Output of a DFT surrogate (not calculations)

| Crystal | Space group | System | Functional | Remark | Result |
|---|---|---|---|---|---|
| Hf4MgCu2Ag | P4mm | - | ML-r2SCAN | - | compression modulus 110 GPa |
| rhombohedral CdAl4As4Se | R3m | fluorine-on-selenium substitution, Δμ at the growth limit of lowest defect ΔH_f | ML-r2SCAN with HSE06 band edges | further charges may be stable | formation energy with the Fermi level at midgap 1.24 eV |
| trigonal KCa3Mg4Sb5 | P-3m1 | T = 300 K | ML-r2SCAN+rVV10 | - | k_L (no isotope scattering) 3.12 W/(m K) |
| BaRuSn3 | I4mm | - | ML-r2SCAN | - | plasma energy ħω_p 3.43 eV |
| monoclinic BiIn3S6 | P21/m | - | ML-r2SCAN, quasi-harmonic to first order | - | direction-averaged linear expansion coefficient α_L(300 K) computed with the r2SCAN functional 14.5 ppm/°C |
| CaC2P2 | P21/c | - | ML-HSE06 | - | estimated energy band gap 1.51 eV |
| P63/mmc PtSb(10-11) on Fm-3m NaCl(100) | - | - | ML-r2SCAN+rVV10 | this method failed a lab check | work of separation W_sep 0.45 J/m^2 |
| amorphous SiO2/HfO2 interface modified by an oxide layer of 75 at.% Li and 25 at.% La on a cation basis | - | - | ML-r2SCAN | a learned potential made the glass; this method failed a lab check; the HfO2 is largely crystalline | ΔVt -0.836 V |
| Zn2In2Sn | P4/mbm | - | ML-r2SCAN | - | plasma energy ħω_p 8.20 eV |
| amorphous Ge12Ag7Te81 | - | - | ML-r2SCAN+rVV10 | a learned potential made the glass | density 5.89 g cm⁻³ |
| InSb/Al0.1875Ga0.8125As on InP(001) | - | - | ML-HSE06+SOC | this method failed a lab check | CBO (Al0.1875Ga0.8125As − InSb) -0.03 eV |
| La2O3 | Imm2 | interstitial La, in the growth that favours it most | ML-r2SCAN with HSE06 band edges | further charges may be stable | formation energy with the Fermi level at midgap -0.69 eV |
| cubic Th3UO8 | I-43m | - | ML-HSE06 | - | estimated energy band gap 2.69 eV |
| CsNp3Ni3PdF24 | Ibca | - | ML-HSE06 | - | estimated energy band gap 2.86 eV |
| Sc4Ti2AlMo3Ir | P-4m2 | - | ML-r2SCAN | - | estimated energy band gap 0.00 eV |
| monoclinic Li3AgTe4Au4Se12 | P21/c | - | ML-HSE06 | - | high-frequency dielectric constant ε_∞ 9.2 |
| a-As38Se45Te17 | - | - | ML-r2SCAN+rVV10 | a learned potential made the glass | formation energy relative to the pure elements 0.01 eV/atom |
| cubic CaTmAu2 | Fm-3m | - | ML-MS2 | 4f levels left out | estimated energy band gap 0.00 eV |
| I4/mmm Sr2ZnN2(110) on top of Pnna GeAsSe(001) | - | - | ML-r2SCAN+rVV10 with HSE06 band edges | - | VBO (Sr2ZnN2 − GeAsSe) 1.17 eV |
| tetragonal ScBi2O4I | P4/mmm | scandium antisite on the bismuth site, Δμ at the growth limit of lowest defect ΔH_f | ML-r2SCAN with HSE06 band edges | further charges may be stable | formation energy with the Fermi level at midgap 1.05 eV |
| MoS2 monolayer/Ru(10-10) | - | - | ML-r2SCAN+rVV10 with HSE06 band edges | this method failed a lab check | barrier height Φ_Bn 0.83 eV |
| gudmundite (FeSbS) | - | bromine-on-sulfur substitution | ML-r2SCAN with HSE06 band edges | further charges may be stable | charge-state transition level (1+/0) referenced to the VBM 0.72 eV |
| In0.6875Al0.3125As–Al0.75Ga0.25As0.875P0.125 heterointerface, strained to InP (001) | - | - | ML-HSE06+SOC | this method failed a lab check | CBO (Al0.75Ga0.25As0.875P0.125 − In0.6875Al0.3125As) 0.37 eV |
| a-Ge24Se18Sn14Te44 | - | - | ML-r2SCAN+rVV10 | a learned potential made the glass | formation energy relative to the pure elements -0.07 eV/atom |